| compound | symmetry | theory | result |
|---|---|---|---|
| Zn₂Si (130) surface | Fddd, #70 | ML-r2SCAN meta-GGA | E_vac − EF 4.37 eV |
| rhombohedral BaTiF₆ (112̄0)/cubic CsPbCl₃ (110) heterostructure | - | ML-r2SCAN+rVV10 with HSE06 band edges | Ev(film) - Ev(substrate) -5.22 eV |